Surrogate-model predictions

Interstitial zinc beside a B_Ga substitution in InGaZnO4 (space group P2/m) (an ordered alloy) was studied in ML-predicted HSE06 (remark: shallow levels aren't counted), where its +3/+2 level, VBM-referenced equals 0.08 eV.